Crystal, Theory, Remark, Young modulus [GPa]
melt-quenched amorphous S₄₀Hf₂₆Ga₁₇Ag₁₇, ML-r2SCAN+rVV10, a learned potential made the glass, 68
a-Fe₈₇Si₇B₆, ML-r²SCAN, a learned potential made the glass; the modulus is about 15% above a fully relaxed glass's, 152
amorphous Sn60Co27W13 oxide, ML-r2SCAN+rVV10, a learned potential made the glass, 107
melt-quenched amorphous Te₇₁In₁₆Ag₁₃, ML-r2SCAN+rVV10, a learned potential made the glass, 27.9
"melt-quenched amorphous ZrO₂-SnO₂-ZnO (24 mol% SnO₂ and 15 mol% ZnO, balance ZrO₂)", ML-r2SCAN+rVV10, a learned potential made the glass, 130
melt-quenched amorphous ZrO₂/Al₂O₃-doped Ta₂O₅ (11.3 mol% ZrO₂ and 4.7 mol% Al₂O₃), ML-r2SCAN+rVV10, a learned potential made the glass, 93
a-Fe₅₆Co₃₁W₁₃, ML-r²SCAN, a learned potential made the glass; the modulus is about 15% above a fully relaxed glass's, 167
"melt-quenched amorphous SiO₂-Lu₂O₃-ZnO (38.1 mol% ZnO and 19 mol% Lu₂O₃, balance SiO₂)", ML-r2SCAN+rVV10, a learned potential made the glass, 90
"melt-quenched amorphous MgO-TiO₂-HfO₂ (33 mol% TiO₂ and 30 mol% HfO₂, balance MgO)", ML-r2SCAN+rVV10, a learned potential made the glass, 131
"melt-quenched amorphous ZrO₂-TiO₂-Nb₂O₅ (45.2 mol% TiO₂ and 7.5 mol% Nb₂O₅, balance ZrO₂)", ML-r2SCAN+rVV10, a learned potential made the glass, 124
melt-quenched amorphous Se₆₈As₂₁In₁₁, ML-r2SCAN+rVV10, a learned potential made the glass, 18.1
melt-quenched amorphous B₆₉H₁₆Mg₉O₆ (ρ = 2.154 g/cm³), ML-r2SCAN+rVV10, a learned potential made the glass, 207
amorphous Nb58Ti35Fe7 oxide, ML-r2SCAN+rVV10, a learned potential made the glass, 84
amorphous Ba45P20Se35, ML-r2SCAN+rVV10, a learned potential made the glass, 31.5
"melt-quenched amorphous GeO₂-MgO-Al₂O₃ (23 mol% MgO and 4.7 mol% Al₂O₃, balance GeO₂)", ML-r2SCAN+rVV10, a learned potential made the glass, 77
melt-quenched amorphous Zn₅₀Se₃₁Sb₁₉, ML-r2SCAN+rVV10, a learned potential made the glass, 47.1
melt-quenched amorphous Al₀.₄₁Si₀.₃₁B₀.₂₈O₀.₉₇N₀.₄₆, ML-r2SCAN+rVV10, a learned potential made the glass, 128
amorphous Si62Ni38 oxide, ML-r2SCAN+rVV10, a learned potential made the glass, 69
melt-quenched amorphous Se₇₅Ga₁₆Ge₉, ML-r2SCAN+rVV10, a learned potential made the glass, 18.4
amorphous Ge35Si7Te58, ML-r2SCAN+rVV10, a learned potential made the glass, 24.2
amorphous In65Si35 oxide, ML-r2SCAN+rVV10, a learned potential made the glass, 92
melt-quenched amorphous La₂O₃/HfO₂-doped Al₂O₃ (10.5 mol% La₂O₃ and 9.5 mol% HfO₂), ML-r2SCAN+rVV10, a learned potential made the glass, 138
melt-quenched amorphous Si₀.₁₄B₀.₆₄N₀.₀₇H₀.₁₅ (ρ = 2.122 g/cm³), ML-r2SCAN+rVV10, a learned potential made the glass, 180
melt-quenched amorphous W₅₁N₄₉ (ρ = 2.397 g/cm³), ML-r2SCAN+rVV10, a learned potential made the glass, 225